Estimates for ideal, clean interfaces

| crystal | theory | remark | interface separation energy [J/m²] |
|---|---|---|---|
| cubic Ir(100)/hexagonal LiPd(10-11) stack | surrogate r²SCAN+rVV10 | - | 3.8 |
| cubic TiC(100)/rhombohedral Sb(0001) stack | surrogate r²SCAN+rVV10 | - | 0.7 |
| cubic ZrN(100)/tetragonal W2B(101) stack | surrogate r²SCAN+rVV10 | - | 3.3 |
| cubic Ir(111)/hexagonal Mg(0001) stack | surrogate r²SCAN+rVV10 | - | 3.6 |
| I4/mmm Ba2ZrS4(001) on Fm-3m LiBr(100) | surrogate r²SCAN+rVV10 | - | 0.3 |
| hexagonal Pt2Ge(10-10)/L21 Co2FeAl(111) stack | surrogate r²SCAN+rVV10 | - | 3.9 |
| orthorhombic Cu3Sn(100)/fcc Co(111) stack | surrogate r²SCAN+rVV10 | - | 3 |
| cubic Ge(111)/tetragonal PtS(100) stack | surrogate r²SCAN+rVV10 | - | 1.8 |
| trigonal CaIr2P2(10-10)/trigonal BiPO4(10-10) stack | surrogate r²SCAN+rVV10 | - | 1.5 |
| tetragonal TaO2(110)/β′-TaRu(101) stack | surrogate r²SCAN+rVV10 | - | 2.4 |
| cubic LaTe(100)/ε-GaSe(0001) stack | surrogate r²SCAN+rVV10 | this method failed a lab check: work of separation | 0.5 |
| P4/nmm ZrS(001) on C2/m Zn2V2O7(110) | surrogate r²SCAN+rVV10 | this method failed a lab check: work of separation | 1 |
| hexagonal Ni3N(0001)/rhombohedral NaErS2(0001) stack | surrogate r²SCAN+rVV10 | this method failed a lab check: work of separation | 0.6 |
| Pm-3m ErMg(111) on Fm-3m Co(111) | surrogate r²SCAN+rVV10 | - | 3.2 |
| Pm-3m ErMg(110) on Pm-3m LaSn3(110) | surrogate r²SCAN+rVV10 | - | 2.1 |
| Pm-3m MgAg(111) on F-43m AlAs(110) | surrogate r²SCAN+rVV10 | this method failed a lab check: work of separation | 1.2 |